Crystal & Space group & Method & Width of the widest forbidden frequency range between phonon bands [1/cm] \\
\hline
Ca₅Ge₂N₆ & C2/c, no. 15 & ML-DFT-r2SCAN & 37 \\
La6AsP3SeS & C2/m & ML-r2SCAN+rVV10 & 21 \\
PtRhSn₂ & Cmcm, no. 63 & ML-DFT-r2SCAN & 1 \\
AlBa₆Ir₃O₂₃Ru₃ & P312, no. 149 & ML-DFT-r2SCAN & 41 \\
Ba₂CaIrO₆ & P2₁/c, no. 14 & ML-DFT-r2SCAN & 120 \\
K₂Li₁₄O₁₄Pb₃ & Immm, no. 71 & ML-DFT-r2SCAN & 0 \\
Ag₂GeMgSe₂Te₂ & Fmm2, no. 42 & ML-r2SCAN+rVV10 & 29 \\
CsMg4(BO3)3 & P2/c & ML-DFT-r2SCAN & 220 \\
SSiTe & F4̄3m, no. 216 & ML-DFT-r2SCAN & 90 \\
Ga₂Nb₃O₂₁TaTi₄ & Pc, no. 7 & ML-r2SCAN+U & 15 \\
RaSr₃Te₄ & Pm3̄m, no. 221 & ML-r2SCAN+rVV10 & 0 \\
ordered Mg₀.₄Hg₀.₆C₄F₆ & P1̄, no. 2 & ML-r2SCAN+rVV10 & 260 \\
B₂CuO₁₆S₄ & P1̄, no. 2 & ML-r2SCAN+rVV10 & 118 \\
Cs₃I₅Mn & I4/mcm, no. 140 & ML-r2SCAN+U+rVV10 & 75 \\
C14H15BrO & P21 & ML-r2SCAN+rVV10 & 1351 \\
Cl₃V & P321, no. 150 & ML-DFT-r2SCAN & 17 \\
FO₄Ti₃ & Immm, no. 71 & ML-DFT-r2SCAN & 8 \\
CoCs₂S₂ & Ibam, no. 72 & ML-r2SCAN+rVV10 & 45 \\
Cd₂O₃₄Ti₆W₁₅ & Cmmm, no. 65 & ML-DFT-r2SCAN & 12 \\
In2As3SO8 & Pc & ML-DFT-r2SCAN & 78 \\
Ba₄LaNi₃O₁₆PdY₃ & P1̄, no. 2 & ML-r2SCAN+U & 15 \\
Ce₃LaN₇Pu & P31m, no. 157 & ML-DFT-r2SCAN & 14 \\
Ba2Zn2OSe2F2 & P1 & ML-DFT-r2SCAN & 70 \\
La₃S₆Y & R3̄, no. 148 & ML-r2SCAN+rVV10 & 10 \\
Ag₆Ca₂Ga₁₂Sc₁₉Sn₃ & P4₂/nnm, no. 134 & ML-DFT-r2SCAN & 5 \\
NiTc2O8 & C2/m & ML-r2SCAN+U+rVV10 & 415 \\
RbTi2(TaO4)3 & R-3c & ML-DFT-r2SCAN & 64 \\
AgMoNi₂S₂Te₂ & Pm, no. 6 & ML-DFT-r2SCAN & 50 \\
MnNi2BiSb2O12 & P3m1 & ML-r2SCAN+U & 25 \\
Na2PuSe2S & C2/m & ML-DFT-r2SCAN & 10 \\
AuCo & Pnma, no. 62 & ML-DFT-r2SCAN & 8 \\
La4In2Se7 & Cm & ML-r2SCAN+rVV10 & 2 \\